an ML model of a dielectric-dependent hybrid+SOC predicts that KTaO3/Ba0.5Sr0.5HfO3 on Ba0.5Pb0.5SnO3(001) (remark: this method failed a lab check) has a CBO (second layer relative to the first layer) of 2.07 eV.
ML-r²SCAN gives orthorhombic RhYMg₃O₆ (Cmm2) an electron effective mass m* of 2.30 m_e.